Output of a DFT surrogate for real and hypothetical materials.

compound  space group  case  theory  remark  result
SrSb2O4  P42/mbc  La on Sr's site, in the growth that favours it most  ML-r2SCAN with HSE06 band edges  further charges may be stable  midgap formation energy -0.2 eV
a-HfSiO4 covered by crystalline TiAlN2  -  -  ML-DFT (r2SCAN)  a learned potential made the glass; this method failed a lab check  eWF 3.7 eV
amorphous Si10Sb6Ga84  -  -  ML-r2SCAN+D3  a learned potential made the glass  formation energy E_f -0.5 eV/atom
crystalline Ni3ZrC4 on amorphous HfO2 with 4.5 O/nm² between them  -  -  ML-DFT (r2SCAN)  a learned potential made the glass; this method failed a lab check  eWF 4.1 eV
bilayer YCl3  -  -  ML-r2SCAN+rVV10  this method failed a lab check  work of separation W_sep 0.15 J/m2
RbV2AsO8  P-3  -  ML-DFT (r2SCAN)  -  electronic dielectric constant 3.3
Ba3Mn4Sb4 (013)  Immm  -  ML-r2SCAN+rVV10  -  vacuum work function 3.2 eV
interface of ZnCdS (Zn fraction 0.6875) with Al0.4375Ga0.5625As0.5625P0.4375 on InP(001)  -  -  ML-HSE06+SOC  this method failed a lab check  conduction band discontinuity ΔE_c (positive if higher in the second layer) 0.2 eV
B0.38N0.62:H glass (8 at.% H, density 2.816 g/cm³)  -  -  ML-r2SCAN+rVV10  a learned potential made the glass  ΔE_f -0.9 eV/atom
silicon barium yttrium oxide glass (Ba/(Si+Ba+Y) = 0.29, Y/(Si+Ba+Y) = 0.11)  -  -  ML-DFT (r2SCAN)  a learned potential made the glass  total dielectric constant (electronic + ionic) 9
LaRuGe (001)  P4/nmm  -  ML-r2SCAN+rVV10  -  vacuum work function 2.3 eV
Ta3Ir (111)  Pm-3n  -  ML-DFT (r2SCAN)  -  vacuum work function 3.9 eV